Estimated by a model fitted to DFT

B1 MgO, complex of C replacing a Mg atom and Lu in place of one Mg atom
functional: estimated HSE06
association energy for C_Mg(-2) + Lu_Mg(+1) → C_Mg–Lu_Mg(-1): 1.67 eV

β-Si3N4, Fe on Si's site next to O on N's site
functional: ML-predicted HSE06
charge-neutral pair binding energy: 4.38 eV

4H-SiC, complex of Ga substituting for Si and a Pt atom occupying a Si site
functional: estimated HSE06
fixed-charge binding energy for Ga_Si(-1) + Pt_Si(-2) → Ga_Si–Pt_Si(-3): -0.8 eV

silicon, As_Si-Ge_Si pair
functional: ML-predicted HSE06
reaction energy gain for As_Si(+1) + Ge_Si(0) → As_Si–Ge_Si(+1): -0.01 eV

α-Al2O3, H_i defect with substitutional Na on the Al site as its nearest neighbour
functional: ML-estimated HSE06
binding energy of the neutral pair: 6.17 eV

α-quartz SiO2, single Se atom replacing O immediately neighbouring one Ga atom in place of a host Si atom
functional: surrogate HSE06
binding energy for all-neutral constituents: 2.3 eV

monoclinic HfO2 (P21/c), Ba on the Hf site next to Sr replacing a Hf atom
functional: ML-predicted HSE06
remark: shallow levels aren't counted
energy of the 0/-2 transition above the valence band top: 1.55 eV

zinc-blende GaAs (F-43m), complex of substitutional nitrogen on the arsenic sublattice and tungsten in place of one gallium atom
functional: ML-estimated HSE06
complex binding energy for total charge +2: 0.12 eV

monoclinic ZrO2 (P21/c), Be-on-Zr substitution in the first coordination shell of Fe at an interstitial site
functional: estimated HSE06
binding energy (positive if they attract) (Fermi level at mid-gap): 2.02 eV

zinc-blende BAs, nearest-neighbour pair of a single K interstitial and the Ge_B substitutional defect
functional: surrogate HSE06
remark: shallow levels aren't counted
transition level for +2/0 relative to the VBM: 1.66 eV

rutile SnO2, lithium interstitial beside iron on the tin site
functional: ML-predicted HSE06
complex binding energy for total charge +1: 0.17 eV

wurtzite GaN, 1NN complex of Ga on the N sublattice with an interstitial H atom
functional: ML-estimated HSE06
binding energy for Ga_N(-2) + H_i(+1) → Ga_N–H_i(-1): 2.19 eV

bulk hexagonal BN, first-neighbour pair formed by W on the B sublattice and O occupying one N site
functional: ML-predicted HSE06
remark: shallow levels aren't counted
+1/0 charge-state transition energy above the VBM: 3.04 eV

bulk 2H-MoS2, complex of C substituting for S and Ge substituting for Mo
functional: ML-predicted HSE06
binding energy (positive if they attract) (Fermi level at the valence band's top): 0.34 eV

YOF, Ti_Y–V_Y complex with charge -2, rhombohedral
functional: ML-predicted r2SCAN
migration enthalpy: 3.05 eV

zinc-blende GaP, Be_Ga with a neighbouring V_Ga carrying total charge -4
functional: ML-predicted r2SCAN
activation energy for migration: 2.08 eV

bixbyite In2O3, In on O's site next to W on In's site
functional: ML-predicted HSE06
remark: shallow levels aren't counted
depth of the +2/+1 level below the CBM: 0.2 eV

GeO2 (P42/mnm), C(i)(+2), rutile
functional: ML-predicted HSE06
migration barrier: 1.51 eV

wurtzite ZnO, extra Mn atom between lattice sites next to an interstitial Cl atom
functional: estimated HSE06
neutral binding energy: 0.4 eV

ZnTe (F-43m), -1 state of vacancy-mediated Y_Zn (V_Zn partner), zinc-blende
functional: ML-r2SCAN
long-range migration barrier: 1.48 eV

anatase TiO2 (I41/amd), complex of Li replacing a Ti atom and substitutional Mn on the Ti sublattice
functional: ML-HSE06
remark: shallow levels aren't counted
location of ε(-3/-4) above the valence band edge: 2.71 eV

wurtzite AlN, C on Al's site next to Ti on Al's site
functional: ML-estimated HSE06
energy gain upon C_Al(-1) + Ti_Al(-1) → C_Al–Ti_Al(-2): 1.46 eV

monoclinic Ga2O3, Hf_Ga-Cr_i complex
functional: ML-predicted HSE06
pair binding energy for a Fermi level at the host's own trapped hole's level: -1.22 eV

germanium, Ta occupying one Ge site and one As atom in place of a host Ge atom side by side
functional: ML-HSE06
binding energy of the complex formed via As_Ge(+1) + Ta_Ge(+1) + 2 e⁻ → As_Ge–Ta_Ge(0): 0.37 eV

2H-WS2 (P63/mmc), first-neighbour pair formed by Ga on the W sublattice and substitutional Ta on the W site
functional: surrogate HSE06
remark: shallow levels aren't counted
-1/-2 level, VBM-referenced: 0.75 eV

bixbyite Y2O3, Ca_Y-Ga_Y complex
functional: estimated HSE06
binding energy of the complex formed via Ca_Y(-1) + Ga_Y(0) → Ca_Y–Ga_Y(-1): 0.16 eV